Estimated by a model fitted to DFT

monoclinic BiVO4(11-1)/tetragonal Ba2TiSi2O8(110) interface; surrogate r²SCAN+rVV10; work of separation 1.5 J/m²
cubic Pb(111)/tetragonal AgGaSe2(103) interface; surrogate r²SCAN+rVV10 (remark: this method failed a lab check: work of separation); work of separation 0.7 J/m²
hexagonal ZnO(11-20)/trigonal ThCu2P2(10-11) interface; surrogate r²SCAN+rVV10; work of separation 1.5 J/m²
cubic NiMnSb(111)/tetragonal InBi(102) interface; surrogate r²SCAN+rVV10; work of separation 1.7 J/m²
cubic LaS(100)/tetragonal Ta4N5(100) interface; surrogate r²SCAN+rVV10; work of separation 1.9 J/m²
Fd-3m LaPt2(110) on C2/c Y2MoO6(010); surrogate r²SCAN+rVV10 (remark: this method failed a lab check: work of separation); work of separation 2.1 J/m²
cubic BP(111)B/hexagonal GaS(0001) interface; surrogate r²SCAN+rVV10; work of separation 0.2 J/m²
hexagonal PtSn(10-11)/cubic Co2FeAl(100) interface; surrogate r²SCAN+rVV10; work of separation 3.4 J/m²